aluminum zinc iron oxide (AlZnFeO4) (No. 2), 300 K
functional: ML-r2SCAN
percentage share of four-phonon interactions in the scattering of heat-conducting phonons: 4.21